Estimated by a model fitted to DFT

{"formula": "3C-CSi", "sg": "F-43m", "case": "B_Si–Be_C center", "xc": "surrogate HSE06", "remark": "shallow levels aren't counted", "(+1/0) CTL above the VBM [eV]": 0.61}
{"formula": "monoclinic HfO2", "sg": "P2_1/c", "case": "Cu_i–Cu_i center", "xc": "estimated HSE06", "remark": "shallow levels aren't counted", "(+3/+2) CTL above the VBM [eV]": 2.18}
{"formula": "wurtzite GaN", "case": "La_Ga–N_i center", "xc": "estimated HSE06", "remark": "shallow levels aren't counted", "(+2/+1) CTL above the VBM [eV]": 0.56}
{"formula": "theta-Al2O3", "sg": "C2/m", "case": "F_O–Cu_i center", "xc": "ML-HSE06", "binding energy of the complex (> 0 is attractive) for (F_O-Cu_i)^0 formed from F_O^+1 + Cu_i^-1 [eV]": 1.86}
{"formula": "ordered ferroelectric HfO4Zr", "sg": "Pc", "case": "interstitial argon (Ar_i) diffusion, neutral charge state", "xc": "estimated r²SCAN", "migration barrier [eV]": 1.54}
{"formula": "monoclinic ZrO2", "sg": "P21/c", "case": "In on Zr's site next to Re on Zr's site", "xc": "estimated HSE06", "remark": "shallow levels aren't counted", "(-2/-3) CTL above the VBM [eV]": 5.01}
{"formula": "beta-Ga2O3", "case": "Ag_Ga–Mo_Ga center", "xc": "ML-predicted HSE06", "remark": "shallow levels aren't counted", "(0/-1) CTL above the VBM [eV]": 2.83}